Approximate values from a learned model:

At the ML-DFT-r2SCAN level, glassy Fe–Ti–Pt (64 at.% Fe, 28 at.% Ti and 8 at.% Pt) (remark: a learned potential made the glass) shows a formation energy of -0.08 eV/atom.
At the ML-DFT-r2SCAN level, monoclinic Bi<sub>2</sub>Cs<sub>3</sub>Sb<sub>3</sub>O<sub>12</sub> in Cc shows an estimated band gap of 2.56 eV.
According to ML-r2SCAN+rVV10, HfTaGeBO<sub>x</sub> glass (Hf:Ta:Ge:B = 79:10:6:5) (remark: a learned potential made the glass) has a formation energy of -3.48 eV/atom.
At the ML-DFT-r2SCAN level, Ti4NbC4 in P21/c shows a plasma frequency of 3.28 eV.
At the ML-DFT-r2SCAN level, amorphous Ge13In18Mo12Se57 (remark: a learned potential made the glass) shows a static dielectric constant of 16.5.
According to ML-DFT-HSE06, a (116)-oriented surface of tetragonal Y<sub>2</sub>CaTeS<sub>3</sub> in I4/mmm (from the bulk band edges) has an ionization potential of 5.19 eV.
According to ML-DFT-r2SCAN, monoclinic Al<sub>22</sub>Zn<sub>7</sub>O<sub>40</sub> in C2 has an estimated band gap of 4.54 eV.
According to ML-DFT-r2SCAN, cubic ordered Hf<sub>0.875</sub>Zr<sub>0.125</sub>O<sub>2</sub> in Fm-3m has a bulk modulus of 246 GPa.
According to ML-DFT-r2SCAN, SrCa3Re3Os9S22 in R-3c has a mean electron effective mass of 5.3 electron masses.
According to ML-r2SCAN+rVV10, the CdF<sub>2</sub> (111)–Li (110) interface (remark: this method failed a lab check) has a work of separation of 1.87 J/m².
At the ML-DFT-r2SCAN level, a (114)-oriented surface of orthorhombic Rh<sub>4</sub>Sc<sub>3</sub>P<sub>4</sub> in Immm shows a work function of 4.18 eV.
According to ML-r2SCAN+rVV10, monoclinic In<sub>2</sub>Rb<sub>4</sub>Cs<sub>3</sub>I<sub>9</sub>Br<sub>4</sub> in P2<sub>1</sub>/c has a mean electron effective mass of 0.77 electron masses.
At the ML-DFT-r2SCAN level, monoclinic Hf<sub>3</sub>Ge<sub>2</sub>SiO<sub>12</sub> in C2/c shows a hole mass of 4.1 m_e.
At the ML-DFT-r2SCAN level, a-SiO<sub>2</sub>/(In,Sr)O<sub>x</sub>/a-HfO<sub>2</sub> (In:Sr = 50:50 in the interlayer) (remark: a learned potential made the glass; this method failed a lab check; the HfO2 is largely crystalline) shows a threshold shift of -0.776 V.
According to ML-DFT-r2SCAN, an amorphous SiO<sub>2</sub>–HfO<sub>2</sub> dielectric stack whose Ge–Y–O interlayer contains 3.6×10¹⁴ cations per square centimetre (50% Ge and 50% Y) (remark: a learned potential made the glass; this method failed a lab check; the HfO2 is largely crystalline) has a threshold shift of -0.190 V.
At the ML-r2SCAN+rVV10 level, a (11-20)-oriented surface of rhombohedral NaMo<sub>2</sub>As<sub>3</sub>O<sub>12</sub> in R-3c shows an ionization potential of 6.45 eV.
According to ML-PBEsol+U, Y2ZnIrO6 in Immm has a static dielectric constant of 21.4.
According to ML-r2SCAN with HSE06 band edges, the ScPd/H-terminated diamond (100) interface (remark: this method failed a lab check) has an electron barrier of 4.37 eV.
According to ML-DFT-r2SCAN, tetragonal ZnSiBi<sub>2</sub> in I-42d has a shear modulus of 25.6 GPa.
According to ML-r2SCAN with hybrid band edges, 1L-WS<sub>2</sub> covered by amorphous Lu<sub>0.5</sub>Sr<sub>0.5</sub>O<sub>0.91</sub>N<sub>0.23</sub> (remark: a learned potential made the glass; this method failed a lab check) has an electron barrier of 2.28 eV.
According to ML-DFT-r2SCAN, a (11-20)-oriented surface of rhombohedral Ag<sub>3</sub>YSe<sub>3</sub> in R-3 has an ionization potential of 5.46 eV.
According to ML-r2SCAN+rVV10, bct In (110)/cubic YB<sub>6</sub> (111) (remark: this method failed a lab check) has a work of separation of 0.97 J/m².
At the ML-DFT-HSE06 level, a Ge<sub>i</sub> center in monoclinic GeSiSe<sub>3</sub> in C2/m (remark: further charges may be stable) shows a transition level above valence band (+1/0) of 0.82 eV.
At the ML-r2SCAN with HSE06's shift level, Ta<sub>0.51</sub>Zr<sub>0.22</sub>Si<sub>0.21</sub>Ge<sub>0.06</sub>O<sub>x</sub> glass (remark: a learned potential made the glass; this method failed a lab check) shows an estimated Tauc gap of 4.94 eV.